Neural-network predictions for possibly hypothetical materials (not simulated directly)

ML-r2SCAN run on In2 Na1 O4 Rb1 (No. 166) finished: estimated band gap = 2.82 eV